# Machine-learning estimates for materials that may not exist

Task: estimate the ML-r²SCAN result for La2MgO4 [Pbcm] (remark: without LO-TO splitting).
Answer: highest-frequency Γ mode without LO–TO splitting 658 1/cm